SrCaGe3 (Cmcm) / ML-r2SCAN meta-GGA / interband ε2 (3 eV): 13
Hf7Zn3Ga7Fe15Co6 (P6_3/mmc) / ML-r2SCAN meta-GGA / interband ε2 (3 eV): 15
ZnGa3Al12 (P4/mmm) / ML-r2SCAN meta-GGA / interband ε2 (3 eV): 6.4
LaGa9 (C2/m) / ML-r2SCAN meta-GGA / interband ε2 (3 eV): 16
CaNiAl4Si2 (P4/mmm) / ML-r2SCAN meta-GGA / interband ε2 (3 eV): 23
Y2Ir3ZnP4 (P-4m2) / ML-r2SCAN meta-GGA / interband ε2 (3 eV): 11
Sr2Ag4SbAs3 (P-4m2) / ML-r2SCAN meta-GGA / interband ε2 (3 eV): 13
NbMg (Cmcm) / ML-r2SCAN meta-GGA / interband ε2 (3 eV): 16
Ti2RuCu2 (I4/mmm) / ML-r2SCAN meta-GGA / interband ε2 (3 eV): 23
InWN2 (P6_3/mmc) / ML-r2SCAN meta-GGA / interband ε2 (3 eV): 11
Th6BiTe2 (P-62m) / ML-r2SCAN meta-GGA / interband ε2 (3 eV): 11
Ca3Ni2P (P-3m1) / ML-r2SCAN meta-GGA / interband ε2 (3 eV): 7.0
Hf3SnCo2 (P6_3/mmc) / ML-r2SCAN meta-GGA / interband ε2 (3 eV): 17
Sr2Ir5Sn3 (P4/nmm) / ML-r2SCAN meta-GGA / interband ε2 (3 eV): 10
Sc4Hf (I4/mmm) / ML-r2SCAN meta-GGA / interband ε2 (3 eV): 10
Ge2MnPdGa2 (Ibam) / ML-r2SCAN meta-GGA / interband ε2 (3 eV): 18
Sc3PdAl2 (P4/mmm) / ML-r2SCAN meta-GGA / interband ε2 (3 eV): 11
Cu6Zn6Sn (Immm) / ML-r2SCAN meta-GGA / interband ε2 (3 eV): 10
La5BTe4 (R3) / ML-r²SCAN+rVV10 / interband ε2 (3 eV): 5.0
La5Ta2Fe2Ni (P3m1) / ML-r2SCAN meta-GGA / interband ε2 (3 eV): 15
Sr2Co4Sn3Ge (P-4m2) / ML-r2SCAN meta-GGA / interband ε2 (3 eV): 9
Sr4GeBi (C2/c) / ML-r2SCAN meta-GGA / interband ε2 (3 eV): 9
Al4In7SnIr4 (Cmcm) / ML-r2SCAN meta-GGA / interband ε2 (3 eV): 18
Sr2Ag3Al5 (Ibam) / ML-r2SCAN meta-GGA / interband ε2 (3 eV): 10